Estimates, from a fitted model

For each compound: ML-estimated band gap [eV]; ML-estimated static dielectric constant; ML-estimated compression modulus [gigapascals]; ML-estimated average atomic volume [Å³]; ML-estimated ΔH_f [eV/atom]
KSm₉(Ca₂Se₉)₂ = 2.0 17 53 27.0 -2.1
RbZn₁.₉₂Mn₀.₀₈InSe₄ = 2.2 9 32.6 28.1 -0.9
Cu₃NbS₃.₃Se₀.₇ = 2.4 6.4 44.7 20.6 -0.69
CaMn3Ti4O12 = 2.1 90 195 10.71 -3.0
Ag₃AsSe₄ = 0.9 12 39.3 24.7 -0.11
Sr5In4Te4S7 = 2.1 11 39.3 29.2 -1.5
Rb₂Cd₀.₃₂Hg₅.₆₈O₇ = 2.2 10 49.8 18.46 -0.79
HoSbO₄ (C2/c) = 4.4 14 169 12.48 -2.7
Ba₂As₀.₇Sb₁.₃S₅ = 1.8 19 31.3 27.8 -1.3
K2CeFe3Ge2Se11 = 1.1 12 25.7 26.6 -0.8
CsCd₄Ga₅Se₁₂ = 2.3 10 31.7 27.0 -0.8
KTbGeO₄ = 5.1 10 80 15.49 -2.8
Sr₃Al₂N₄ = 3.0 17 101 15.54 -1.2
Cs₂Eu₃PS₄Cl₃ = 1.9 8 27.7 29.5 -2.0
GaSb4Te7 = 0.42 140 37.7 31.1 -0.19
PtGeSe₃ = 1.4 12 31.5 23.4 -0.40
PbI₄ = 1.6 8 10.8 44.2 -0.32
Lu0.6Yb0.4VO4 = 3.6 11 146 12.93 -3.2
RbGdSiO₄ = 6.4 10 83 14.92 -3.3
In₀.₆₈Al₁.₃₂HgO₄ = 3.1 11 168 11.74 -2.2
In2PtS4 = 1.5 14 47.6 21.9 -0.65
Ba₆Al₂SnSe₁₁ = 2.2 12 35.2 30.2 -1.8
Bi₅Cu₂O₁₀Rb₃ = 1.9 19 42.8 18.55 -1.3
Cr₂H₇B₃S = 2.6 6.9 28.4 9.35 -0.19